Estimates, from a fitted model

# ML-estimated shear wave velocity [km/s]; ML-estimated maximum zone-centre phonon frequency [meV]
SmZn2Sb2 = 2.00, 23.8
Mg2InN = 2.82, 57.8
Pnma SrPtO3 = 2.68, 80.4
HfZrFe = 1.98, 29.8
LuNi0.97Co0.03Sb = 2.57, 24.7
KCoP = 2.56, 54.7
ZrFe1.026Ni0.114Te3 = 1.81, 29.3
K8Zn16Cu2Sb28 = 1.92, 26.4